Neural-network predictions for known or invented materials

Formula, Symmetry, Functional, Modulus of rigidity [GPa]
TaRuPt2, #123, ML-r²SCAN, 158